Learned estimates of DFT results for real and hypothetical materials (not calculations):

* MgO (100)/Rh2S3 (010) stack: ML-r²SCAN+rVV10 with HSE06 band edges valence band offset of MgO with respect to Rh2S3 -0.6 eV
* AlGaO3 (space group C2/m), (31-3) facet, from the bulk band edges: ML-hybrid DFT (HSE06) E_vac − E_VBM 8.6 eV
* amorphous Ge15In10Te42Se33: ML-r²SCAN+rVV10 (remark: a learned potential made the glass) material density 5.2 g/cm3
* BaxCa1−xSnO3 (x = 0.5)–BaxSr1−xTiO3 (x = 0.5) heterointerface grown on BaSnO3(001): an ML model of a dielectric-dependent hybrid+SOC (remark: this method failed a lab check) valence band offset of Ba0.5Ca0.5SnO3 with respect to Ba0.5Sr0.5TiO3 -0.9 eV
* FeCuTe3Ir6Pd2 (space group P42/mcm): ML-DFT (r2SCAN) shear modulus 53 GPa
* VIn6O12 (space group R-3): ML-DFT (r2SCAN) formation enthalpy -1.8 eV atom⁻¹
* MgTe–HgxCd1−xTe (x = 0.6875) heterointerface grown on CdTe(110): ML-HSE06+SOC (remark: this method failed a lab check) conduction band offset of Hg0.6875Cd0.3125Te with respect to MgTe -1.6 eV
* Rh5Pt2Ir2NiTi (space group P-6m2): ML-DFT (r2SCAN) shear modulus 121 GPa